Learned estimates of DFT results for materials that may not exist:

With ML-r2SCAN+U, we obtain for BiCoO3 (R3c) (at 300 K) a thermal-conductivity-weighted median phonon group velocity of 2.55 km/s. With ML-r2SCAN+U, we obtain for SnFe2Bi2O8 (P21/c) (at 300 K) a thermal-conductivity-weighted median phonon group velocity of 2.21 km/s. With ML-r2SCAN, we obtain for KLi2BS3 (Pnma) (at 300 K) a thermal-conductivity-weighted median phonon group velocity of 1.94 km/s. Calculations on Co2In3O8 (Pmn21) (at 300 K) with ML-r2SCAN+U yield a thermal-conductivity-weighted median phonon group velocity of 3.18 km/s.